Learned estimates of DFT results for real and hypothetical materials:

ML-r²SCAN+rVV10 run on La2O2Te (103) with an YPO4 (100) overlayer, fit 2 (remark: this method failed a lab check) finished: W_sep = 1.0 J/m2
ML-r²SCAN+rVV10 run on Im-3m Na(100) on R32 Ni3S2(01-12) (remark: this method failed a lab check) finished: W_sep = 1.4 J/m2
ML-r²SCAN+rVV10 run on P21212 Pd7Se4(100) on Fm-3m Au(100), fit 3 (remark: this method failed a lab check) finished: W_sep = 2.1 J/m2
ML-r²SCAN+rVV10 run on Pm-3m Ca3PN(110) on I-42d AgAlTe2(103), fit 4 (remark: this method failed a lab check) finished: W_sep = 1.3 J/m2
ML-r²SCAN+rVV10 run on CdZnTe2 (100) [zincblende (110)] with a NiSi (001) overlayer (remark: this method failed a lab check) finished: W_sep = 1.0 J/m2
ML-r²SCAN+rVV10 run on CaH2 (001) with a NbSe2 (0001) overlayer (remark: this method failed a lab check) finished: W_sep = 0.6 J/m2
ML-r²SCAN+rVV10 run on Fd-3m C(111) on P63/mmc AlTi4N3(0001), fit 2 (remark: this method failed a lab check) finished: W_sep = 6.9 J/m2
ML-r²SCAN+rVV10 run on SnO2 (101) with a SrSe (100) overlayer, fit 3 (remark: this method failed a lab check) finished: W_sep = 0.9 J/m2
ML-r²SCAN+rVV10 run on bcc W (110) with a LaS (100) overlayer, fit 2 (remark: this method failed a lab check) finished: W_sep = 2.1 J/m2
ML-r²SCAN+rVV10 run on P63/mmc Mg(0001) on I41md NbP(101), fit 3 (remark: this method failed a lab check) finished: W_sep = 2.2 J/m2
ML-r²SCAN+rVV10 run on ZnP2 (001) with a Bi (01-12) overlayer (remark: this method failed a lab check) finished: W_sep = 0.5 J/m2
ML-r²SCAN+rVV10 run on Fm-3m Th(100) on R-3m LaCuO2(01-12) (remark: this method failed a lab check) finished: W_sep = 1.7 J/m2
ML-r²SCAN+rVV10 run on F-43m NdPdBi(110) on F-43m CdS(110) (remark: this method failed a lab check) finished: W_sep = 1.2 J/m2
ML-r²SCAN+rVV10 run on ZrOS (100) with a BaNb7O9 (001) overlayer (remark: this method failed a lab check) finished: W_sep = 1.9 J/m2
ML-r²SCAN+rVV10 run on cubic GeTe (111) with a NiSb2 (101) overlayer (remark: this method failed a lab check) finished: W_sep = 0.7 J/m2
ML-r²SCAN+rVV10 run on Fm-3m LaN(100) on I41/amd Mo2N(001) (remark: this method failed a lab check) finished: W_sep = 2.2 J/m2
ML-r²SCAN+rVV10 run on Ti2AlC (0001) with a CuTe (001) overlayer (remark: this method failed a lab check) finished: W_sep = 2.5 J/m2
ML-r²SCAN+rVV10 run on Pm-3m RbHgF3(100) on I4/mmm Ba2HfS4(001) (remark: this method failed a lab check) finished: W_sep = 1.6 J/m2
ML-r²SCAN+rVV10 run on P63mc MgTe(11-20) on P6/mmm NdGa2(10-11) (remark: this method failed a lab check) finished: W_sep = 0.9 J/m2
ML-r²SCAN+rVV10 run on AgScO2 (0001) with a Bi2Te2Se (0001) overlayer (remark: this method failed a lab check) finished: W_sep = 1.0 J/m2
ML-r²SCAN+rVV10 run on BaSiN2 (010) with a NbSb2 (20-1) overlayer (remark: this method failed a lab check) finished: W_sep = 0.6 J/m2
ML-r²SCAN+rVV10 run on P63/mcm Sc5Si3(10-10) on P-3m1 CaMg2As2(0001) (remark: this method failed a lab check) finished: W_sep = 1.6 J/m2
ML-r²SCAN+rVV10 run on Ni3Ge (111) with a VN (100) overlayer (remark: this method failed a lab check) finished: W_sep = 2.3 J/m2
ML-r²SCAN+rVV10 run on Fd-3m Ge(111) on P4/nmm LaCuOSe(100) (remark: this method failed a lab check) finished: W_sep = 1.1 J/m2